These calculated values have been blurred a little, so none is exact

According to approximate HSE06 hybrid DFT, a defect pair of manganese on the gallium site and a gallium vacancy defect in wurtzite GaN has a transition level above valence band (-2/-3) of 2.6 eV.